# Estimates from a network trained on simulations for known or invented materials

## Co2 Fe13(201) slab (C2/m)
ML-DFT-r2SCAN results
vacuum work function: 4.04 eV